Machine-learning estimates, not calculations

Within surrogate r2SCAN+rVV10, an AlB2-type YbSi2(10-11)/cubic MgAu(110) junction is found to have a W_sep of 1.5 J/m2.
I-4 Ni3P(100) on C2/c Li3TaO4(001) was studied in surrogate r2SCAN+rVV10 (remark: this method failed a lab check: work of separation), where its W_sep equals 1.33 J/m2.
P-6m2 InSe(0001) on R-3m CuRhO2(10-14) was studied in surrogate r2SCAN+rVV10, where its W_sep equals 0.33 J/m2.
Within surrogate r2SCAN+rVV10, a B1 MgO(100)/3R-CuCrO2(1-102) junction is found to have a W_sep of 1.71 J/m2.
a face-centered cubic Au(100)/orthorhombic Ag3Sn(001) junction was studied in surrogate r2SCAN+rVV10, where its W_sep equals 2.2 J/m2.
a hexagonal YCu5(10-10)/tetragonal MnF2(101) junction was studied in surrogate r2SCAN+rVV10 (remark: this method failed a lab check: work of separation), where its W_sep equals 1.8 J/m2.
Within surrogate r2SCAN+rVV10, a hexagonal close-packed Lu(0001)/rhombohedral NaHF2(11-20) junction (remark: this method failed a lab check: work of separation) is found to have a W_sep of 0.97 J/m2.
Within surrogate r2SCAN+rVV10, P6222 TaGe2(10-10) on P213 RuSi(110) (remark: this method failed a lab check: work of separation) is found to have a W_sep of 3.47 J/m2.
Within surrogate r2SCAN+rVV10, P63/mmc SrCuAs(10-10) on Fm-3m BaO(100) is found to have a W_sep of 0.68 J/m2.
Within surrogate r2SCAN+rVV10, Cmc21 WP2(010) on Cmcm YGe(001) is found to have a W_sep of 1.63 J/m2.
Within surrogate r2SCAN+rVV10, a Cu3Au-type VIr3(100)/tetragonal CuMnAs(100) junction is found to have a W_sep of 4.17 J/m2.
the interface between K(110) and SnO2(101) was studied in surrogate r2SCAN+rVV10 (remark: this method failed a lab check: a work of adhesion's change between two substrates), where its W_sep equals 1.76 J/m2.